Estimated by a model fitted to DFT

We ran surrogate DFT-r2SCAN on Ag_i diffusion in cuprite copper(I) oxide (Pn-3m) (q = +1) and found that its migration barrier is 0.29 eV.
We ran ML-DFT-r2SCAN on Sb_i diffusion in tetragonal zirconium dioxide (P42/nmc) (q = -1) and found that its migration barrier is 1.02 eV.
When La migration by the interstitial mechanism in YF3 (Pnma) (orthorhombic, charge +3) is calculated with ML-estimated DFT-r2SCAN, the migration barrier is 2.05 eV.
We ran ML-DFT-r2SCAN on Br_i diffusion in bixbyite scandia (Ia-3) (q = -1) and found that its migration barrier is 1.69 eV.
We ran ML-DFT-r2SCAN on B_i diffusion in fcc iridium (Fm-3m) and found that its migration barrier is 1.27 eV.
We ran ML-predicted DFT-HSE06 on N migration by the vacancy mechanism in SiC (F-43m) (3C, on C's site, paired with a vacancy of C, charge 0) and found that its migration barrier is 3.88 eV.
When W migration by the interstitial mechanism in GeO2 (P3121) (α-quartz, charge +3) is calculated with estimated DFT-r2SCAN, the migration barrier is 1.53 eV.
We ran estimated DFT-r2SCAN on migration of the C_N–Vac_N pair in orthorhombic disilicon dinitride oxide (Cmc21) (q = 0) and found that its migration barrier is 4.58 eV.
When migration of the P_Zr–Vac_Zr pair in rock-salt zirconium mononitride (Fm-3m) is calculated with ML-predicted DFT-r2SCAN, the migration barrier is 3 eV.
We ran ML-predicted DFT-r2SCAN on Al_i diffusion in β-silicon nitride (P63/m) (q = -1) and found that its migration barrier is 0.52 eV.
When Co_i diffusion in corundum aluminum oxide (R-3c) (q = +2) is calculated with surrogate DFT-r2SCAN, the migration barrier is 3.18 eV.
When Mo migration by the interstitial mechanism in SnO2 (P42/mnm) (rutile, charge +1) is calculated with estimated DFT-HSE06, the migration barrier is 1.12 eV.